# Values estimated by a neural network for real and hypothetical materials (not simulated directly)

Compound; Space group; System; Theory; Remark; Result
triclinic C16H12F3NO2; P-1; -; ML-HSE06; -; predicted band gap Eg 3.70 eV
Ag2Al2Se3S; C2; S vacancy; ML-r2SCAN with HSE06 band edges; further charges may be stable; (-/0) level relative to the valence band maximum 2.26 eV
monoclinic SrCeGe2O7; C2; -; ML-r²SCAN; -; predicted band gap Eg 2.37 eV
bilayer BiSe2; -; -; ML-r2SCAN+rVV10; this method failed a lab check; work of separation W_sep 0.338 J/m^2
a-B0.57Si0.43O0.93N0.52; -; -; ML-r2SCAN+rVV10; a learned potential made the glass; elastic modulus (E) 77 GPa
Ta(110)/LaPO4(001); -; -; ML-r2SCAN+rVV10 with HSE06 band edges; -; n-type barrier height 2.66 eV
film of V3Sb(100) on Mo5Si3(100); -; -; ML-r2SCAN+rVV10; this method failed a lab check; W_sep 4.51 J/m^2
trigonal Ga3P4; P3; (0001) facet; ML-r2SCAN+rVV10; -; ionization energy 5.09 eV
CaZr5Ni12Ge3B6; R-3m; -; ML-r²SCAN; -; plasma energy 2.41 eV
Ta(110)/NaF(001); -; -; ML-r2SCAN+rVV10; this method failed a lab check; W_sep 0.45 J/m^2
cubic FePd6Sn; Fm-3m; (110) facet; ML-r²SCAN; -; electron work function 4.47 eV
amorphous Mo87Co13 oxide; -; -; ML-r²SCAN; a learned potential made the glass; low-frequency dielectric constant 13.0
Pd3Pb contact to AlP(110); -; -; ML-r2SCAN with HSE06 band edges; this method failed a lab check; n-type barrier height 0.84 eV
K2YPuSe4; P4/m; -; ML-r2SCAN+rVV10; -; direction-averaged phonon thermal conductivity of the isotopically pure crystal at 300 K from the Boltzmann transport equation with r2SCAN 2.75 W/(m K)
hexagonal SrAlGe; P6_3/mmc; -; ML-r²SCAN; -; unscreened plasma frequency ωp from the r²SCAN functional 3.25 eV
orthorhombic Cu6MnNi5; Cmmm; -; ML-r²SCAN; -; predicted band gap Eg 0.00 eV
ZnGeAs2; I-42d; interstitial As; ML-HSE06; further charges may be stable; (-/0) level relative to the valence band maximum 0.83 eV
rhombohedral Cs4(CN)Br3; R3m; -; ML-r²SCAN; -; CBM effective mass 0.87 m₀
orthorhombic AgGa3O5; Pna2_1; (100) facet, from the bulk band edges; ML-r²SCAN; -; ionization energy 6.50 eV
BiFe2O5; Pbam; -; ML-r2SCAN+U; -; mh* 3.5 m₀
K2PbIn2O6; Cmcm; Dy on K's site; ML-HSE06; "further charges may be stable; 4f levels left out"; (-/0) level relative to the valence band maximum 2.94 eV
largely disordered Sr3Nb/a-HfO2, interfacial oxygen 7 nm⁻²; -; -; ML-r²SCAN; a learned potential made the glass; work of adhesion Wad for rigid separation 3.01 J/m^2
monoclinic Pb2LuTaO6 (lead lutetium tantalate); P2_1/c; Pb_Lu, growth conditions giving the lowest defect formation energy; ML-r2SCAN with HSE06 band edges; further charges may be stable; defect formation energy E^f for a mid-gap Fermi level 0.18 eV
Al0.375Ga0.625Sb/AlAs0.125Sb0.875 heterostructure, strained to In0.125Al0.875Sb (001); -; -; ML-HSE06+SOC; this method failed a lab check; valence band discontinuity ΔEv (positive if higher in Al0.375Ga0.625Sb) 0.32 eV
YMo2N5; Pbcn; Mo migration by the vacancy mechanism, charge: 2, path: the easiest; ML-HSE06 on a learned potential's paths; -; diffusion energy barrier 2.13 eV
monoclinic CuMoO4 (copper(II) molybdate); P2/c; (101) facet, from the bulk band edges; ML-HSE06; -; ionization energy 8.38 eV
monoclinic MnAs2S6; C2/m; -; ML-r2SCAN+rVV10; -; modulus of elasticity in shear 20.9 GPa
monolayer ZrSe2 on W(110); -; -; ML-r2SCAN+rVV10; -; work of adhesion W_adh for rigid separation 1.82 J/m^2
Ra4Te3Se; Cmmm; -; ML-r2SCAN+rVV10; -; mh* 0.85 m₀
rhombohedral Ti(SeO4)2; R3; -; ML-r²SCAN; without LO-TO splitting; top zone-centre optical mode 1042 cm^-1
orthorhombic GeAs2S4; Pbam; (110) facet, from the bulk band edges; ML-r2SCAN+rVV10; -; ionization energy 5.47 eV
monoclinic Be3Al4InAs5P2; Pm; H_i, growth conditions giving the lowest defect formation energy; ML-r2SCAN+rVV10 with HSE06 band edges; further charges may be stable; defect formation energy E^f for a mid-gap Fermi level 1.71 eV